Surrogate-model predictions

[ML-predicted r²SCAN+rVV10] Pd2Si(10-10)/AlInP2(100) [zincblende (110)] interface (remark: this method failed a lab check: work of separation): ideal work of separation = 1.92 J/m2
[ML-predicted r²SCAN+rVV10] Al(110)/Ca2Ge(001) interface (remark: this method failed a lab check: work of separation): ideal work of separation = 1.48 J/m2
[ML-predicted r²SCAN+rVV10] YSi(001)/Ca3SnO(110) interface (remark: this method failed a lab check: work of separation): ideal work of separation = 0.99 J/m2
[ML-predicted r²SCAN+rVV10] Ti3Al(0001)/NiSi2(111) interface: ideal work of separation = 3.48 J/m2
[ML-predicted r²SCAN+rVV10] ScGe2(010)/hexagonal Co(0001) interface: ideal work of separation = 3.6 J/m2
[ML-predicted r²SCAN+rVV10] Zr5Te6(11-20)/Nb(110) interface: ideal work of separation = 2.66 J/m2
[ML-predicted r²SCAN+rVV10] Be(0001)/LaSn3(100) interface: ideal work of separation = 1.88 J/m2
[ML-predicted r²SCAN+rVV10] B-terminated rhombohedral MoB2-structured MoB2(0001) with a Pb(001) overlayer (remark: this method has passed no lab check, and failed one on pairs that react): ideal work of separation = 1.43 J/m2
[ML-predicted r²SCAN+rVV10] Ti3B4(001)/Ho(0001) interface: ideal work of separation = 2.8 J/m2
[ML-predicted r²SCAN+rVV10] Nb2Se3(10-1)/tetragonal BaTiO3(110) interface (remark: this method failed a lab check: work of separation): ideal work of separation = 0.7 J/m2
[ML-predicted r²SCAN+rVV10] Pt(110)/SrTa2O6(100) interface (remark: this method failed a lab check: work of separation): ideal work of separation = 1.49 J/m2
[ML-predicted r²SCAN+rVV10] Pm-3m LaMg(100) on P63/mmc RhTe(10-11): ideal work of separation = 3.48 J/m2
[ML-predicted r²SCAN+rVV10] CoS2(100)/CrO2(100) interface: ideal work of separation = 0.49 J/m2
[ML-predicted r²SCAN+rVV10] I41/amd YSi2(001) on F-43m BeSe(110) (remark: this method failed a lab check: work of separation): ideal work of separation = 0.34 J/m2
[ML-predicted r²SCAN+rVV10] TiB2(0001)/LiCl(100) interface (remark: this method failed a lab check: work of separation): ideal work of separation = 0.88 J/m2
[ML-predicted r²SCAN+rVV10] SrGa4(103)/PrHg(100) interface: ideal work of separation = 1.97 J/m2
[ML-predicted r²SCAN+rVV10] MoP(10-11)/Al(111) interface: ideal work of separation = 3.07 J/m2
[ML-predicted r²SCAN+rVV10] FeSi(110)/PbSe(100) interface: ideal work of separation = 1.15 J/m2
[ML-predicted r²SCAN+rVV10] IrO2(110)/GaSb(100) interface (remark: this method failed a lab check: work of separation): ideal work of separation = 2.01 J/m2
[ML-predicted r²SCAN+rVV10] Ir4Si5(001)/CaGeN2(110) interface (remark: this method failed a lab check: work of separation): ideal work of separation = 2.61 J/m2
[ML-predicted r²SCAN+rVV10] TlF(100)/NaNO3(10-14) interface: ideal work of separation = 0.18 J/m2
[ML-predicted r²SCAN+rVV10] LaNi2(111)/YIr2(111) interface: ideal work of separation = 4.33 J/m2
[ML-predicted r²SCAN+rVV10] Ag2F(10-10)/AlP(110) interface (remark: this method failed a lab check: work of separation): ideal work of separation = 2.37 J/m2
[ML-predicted r²SCAN+rVV10] Sr3SnO(110)/TiRu(100) interface: ideal work of separation = 1.74 J/m2
[ML-predicted r²SCAN+rVV10] body-centered cubic W(100)/Rh2P(110) interface: ideal work of separation = 4.62 J/m2
[ML-predicted r²SCAN+rVV10] AgCoO2(0001)/CsCuO(110) interface: ideal work of separation = 1.11 J/m2
[ML-predicted r²SCAN+rVV10] C2/m Nb2Se(001) on Pm-3m TmMg(100): ideal work of separation = 2.19 J/m2
[ML-predicted r²SCAN+rVV10] La2BiO2(103)/MgAg(100) interface: ideal work of separation = 1.32 J/m2
[ML-predicted r²SCAN+rVV10] CoGa3(100)/CuS(0001) interface: ideal work of separation = 1.47 J/m2
[ML-predicted r²SCAN+rVV10] rutile-structured IrO2(100) with a Cd(0001) overlayer (remark: this method has passed no lab check, and failed one on pairs that react): ideal work of separation = 1.81 J/m2
[ML-predicted r²SCAN+rVV10] Fe4N(100)/Ti2O(01-11) interface: ideal work of separation = 3.92 J/m2
[ML-predicted r²SCAN+rVV10] TmMg(100)/hexagonal CuAlO2(10-10) interface (remark: this method failed a lab check: work of separation): ideal work of separation = 2.19 J/m2